We used a machine-learned model to estimate what the named method would give for every value below; these are not calculations or measurements. Some random noise has been added.

In the case of GaP with the F_i defect sitting right next to one Ti atom in an interstitial position, the binding energy (neutral pair relative to its separate neutral parts, positive if bound) from ML-predicted HSE06 is 2.3 eV.
Using ML-predicted HSE06, we find that the defect-pair binding energy (all species neutral, positive for attraction) for GeO2 (P42/mnm) with interstitial Cu sitting right next to an interstitial F atom is about 3.4 eV.
The ML-predicted HSE06 functional places the defect-pair binding energy for the nearest-neighbour configuration of Al at a site normally held by B and S occupying one As site in zinc-blende BAs (remark: all defects neutral) at about 1.2 eV.
Within the ML-predicted HSE06 approximation, the binding energy (separated minus paired, all defects neutral) for a defect pair in SiC (F-43m) with a single N atom replacing C next to P occupying one C site takes the value 1.41 eV.
Within the ML-predicted HSE06 approximation, the pair dissociation energy (energy needed to split the neutral pair into isolated neutral defects) for an extra Ru atom between lattice sites and N at an interstitial site side by side in Al2O3 (C2/m) takes the value 5.0 eV.
For a defect pair in monolayer MoTe2 with an added Cr atom on top of the layer next to substitutional Mg on the Te site, the neutral-pair binding energy (positive when the pair is more stable than its separate neutral parts) at the ML-predicted HSE06 level of theory is about 0.6 eV.
Property: pairing energy (isolated neutral defects minus neutral pair, positive if bound); system: the nearest-neighbour configuration of the Cr_Al substitutional defect and the C-on-Al substitution in θ-Al2O3; ML-predicted HSE06 value: about 0.9 eV.
Using ML-predicted HSE06, we find that the neutral-state binding energy for As at a site normally held by F immediately neighbouring one Bi atom in place of a host Ca atom in CaF2 is 3.8 eV.
ML-predicted HSE06 complex binding energy (sum of the two neutral formation energies minus that of the neutral pair) for a single Cu interstitial in the first coordination shell of substitutional Se on the O site in θ-Al2O3: about -0.4 eV.
